Estimated by a model fitted to DFT

Within ML-r²SCAN+rVV10, I-42m Cu2HgSiTe4(001) on Fd-3m MgRh2O4(100) is found to have a work of separation (WoS) of 1.5 J/m². Within ML-r²SCAN+rVV10, a cubic ScAs (100)/hexagonal Ti2AlC (0001) junction is found to have a work of separation (WoS) of 3.2 J/m². a tetragonal CdSnP2 (110)/orthorhombic RbO (001) junction was studied in ML-r²SCAN+rVV10, where its work of separation (WoS) equals 0.4 J/m². a tetragonal Hf3Si2 (111)/tetragonal MnIr (112) junction was studied in ML-r²SCAN+rVV10, where its work of separation (WoS) equals 4 J/m². Within ML-r²SCAN+rVV10, a cubic PrH2 (111)/Cu3Au-type NbIr3 (100) junction is found to have a work of separation (WoS) of 3.6 J/m². P21/m Nb2Se3(10-1) on C2/m Pt3Si(110) was studied in ML-r²SCAN+rVV10, where its work of separation (WoS) equals 1.1 J/m². Within ML-r²SCAN+rVV10, F-43m AgI(110) on R-3m CuRhO2(10-14) is found to have a work of separation (WoS) of 0.8 J/m². Within ML-r²SCAN+rVV10, Cmcm ScGe(010) on P63/mmc Ti(10-11) is found to have a work of separation (WoS) of 2.9 J/m². Within ML-r²SCAN+rVV10, P-4m2 AlInAs2(112) [zincblende (110)] on R-3m KSmS2(10-14) is found to have a work of separation (WoS) of 0.6 J/m². I41md NbAs(001) on Fm-3m HgPo(110) was studied in ML-r²SCAN+rVV10, where its work of separation (WoS) equals 2.6 J/m². Cmcm BaPd(111) on P-6m2 MoC(11-20) was studied in ML-r²SCAN+rVV10, where its work of separation (WoS) equals 2.3 J/m². Within ML-r²SCAN+rVV10, a cubic RuAl (111)/orthorhombic Ba2ZnBi2 (011) junction (remark: this method failed a lab check: work of separation) is found to have a work of separation (WoS) of 2.4 J/m².